# Output of a DFT surrogate for materials that may not exist

When Be2Zn8Cd14Hg15S39 in Fmm2 is calculated with ML-r2SCAN+rVV10, the formation enthalpy is -0.60 eV per atom.